However they are worded, all statements below give machine-learned estimates of the named method's results, not calculations or measurements. Some random noise has been added.

The ML-estimated DFT-HSE06 trap binding energy (last interstitial only, all species neutral, positive if trapped) for vanadium at an interstitial site bound to a vacancy whose nearest neighbours include four Si in diamond-cubic Ge (Fd3̄m) is 3.6 eV.
The ML-estimated DFT-HSE06 data give the binding energy (positive if they attract) (between neutral defects) for a Mn–Ta defect pair (Mnᵢ–Ta_Si) in Si-I as 1.9 eV.
With the ML-estimated DFT-HSE06 functional, the binding energy (positive if they attract) (between neutral defects) for a pair made of a nickel interstitial defect and a ruthenium interstitial defect ($\mathrm{Ni_{i}}$–$\mathrm{Ru_{i}}$) in zinc-blende Si$_{0.5}$Ge$_{0.5}$ (#216, ordered alloy phase) works out to 1.0 eV.
The binding energy Eb for neutral defects (energy cost of separating the pair) for substitutional Zn adjacent to substitutional S (Zn_Si–S_Si) in Si, according to ML-estimated DFT-HSE06, is 2.9 eV.
For the E_bind (positive if bound) for neutral defects of Nb on Si's site next to interstitial Pd in diamond cubic Si (Fd-3m), ML-estimated DFT-HSE06 yields 1.6 eV.
Applied to a strontium atom occupying a germanium lattice site complexed with a scandium atom occupying a germanium lattice site in zinc-blende Si0.5Ge0.5 (F-43m, #216, ordered alloy), ML-estimated DFT-HSE06 gives the E_b for neutral defects (energy released on pairing) as 1.2 eV.
When the dopant-decorated vacancy As3InV in α-germanium is treated with ML-estimated DFT-HSE06, the total binding energy (fully separated minus clustered, neutral charge states throughout) is 5.87 eV.
The table lists the ML-estimated DFT-HSE06 binding energy of the added interstitial for the vacancy-dopant cluster N2V in Ge with the F_i defect attached (remark: all defects neutral) as 1.86 eV.
The interstitial-to-cluster binding energy obtained with ML-estimated DFT-HSE06 for Pd at an interstitial site held at a vacancy whose nearest neighbours include one Se in diamond cubic Si (remark: all defects neutral) is 3.7 eV.
Going by ML-estimated DFT-HSE06, the complex binding energy (neutral defects, isolated defects minus complex) for Ni on Si's site next to vanadium on Ge's site in zinc-blende SiGe (F-43m, an ordered alloy) should be about 2.11 eV.
Entry for a cadmium–gold defect pair (Cd_Si–Au_i) in zincblende Si0.5Ge0.5 (ordered alloy structure): ML-estimated DFT-HSE06 binding energy (neutral defects, energy released on pairing) = 1.38 eV.
If you need the E_bind (positive if bound) for neutral pair from neutral constituents for N on Ge's site next to interstitial Al in diamond-cubic Ge (Fd-3m), ML-estimated DFT-HSE06 gives 3.4 eV.
As for diamond-cubic germanium (Fd3̄m) containing an extra H atom between lattice sites attached to a cluster of two C substituted next to a vacancy, the neutral-interstitial binding energy with ML-estimated DFT-HSE06 comes out at 2.87 eV.
For a C–Fe defect pair (C_{i}–Fe_{i}) in diamond cubic silicon, ML-estimated DFT-HSE06 gives the binding energy Eb for neutral defects (positive = bound) as 1.6 eV.
The incremental binding energy (separate cluster and interstitial minus the combined complex, all neutral) that ML-estimated DFT-HSE06 assigns to the defect in diamond-cubic germanium (Fd-3m) made by adding a single Fe interstitial to the vacancy-dopant cluster InV is 2.33 eV.
Turning to a Cu_Ge-Niᵢ pair in zinc-blende SiGe (F-43m, no. 216, ordered alloy phase), the ML-estimated DFT-HSE06 E_b (neutral defects, positive if bound) amounts to 1.6 eV.
